| Crystal | Method | Remark | CBO (barrier for electrons) [eV] |
|---|---|---|---|
| SiGe–Ca₂Ga₂O₅ interface | ML-r2SCAN with hybrid band edges | a learned potential made the glass; this method failed a lab check | 0.96 |